Estimates, from a fitted model

For each compound: ML-estimated static relative permittivity; ML-estimated shear modulus G [gigapascals]; ML-estimated formation enthalpy [eV/atom]
DyTaO3.85N0.15: 18.6 79 -3.5
K3LaNd2Se6: 11.8 21.5 -2.0
barium strontium copper fluoride Ba2Sr2Cu3F14: 8.5 26.4 -3.2
titanium tin sulfide TiSnS4: 51 24.1 -1.0
potassium sodium molybdenum oxide K0.98Na1.02MoO4: 6.1 18.5 -2.2
samarium dysprosium oxide Sm1.96Dy0.04O3: 17.6 58 -3.8
Ba3Mg3TeP2O14: 10.4 43.0 -2.9
mercury hafnium sulfide HgHfS3 (space group #55): 28.4 22.3 -1.1